Machine-learning estimates, not calculations

surrogate r2SCAN+rVV10 run on cubic ScPt3(111)/tetragonal Nb5Si3(101) junction finished: work of separation = 4.11 J/m²
surrogate r2SCAN+rVV10 run on C15 ScNi2(100)/trigonal CaIr2P2(10-10) junction (remark: this method failed a lab check: work of separation) finished: work of separation = 3.27 J/m²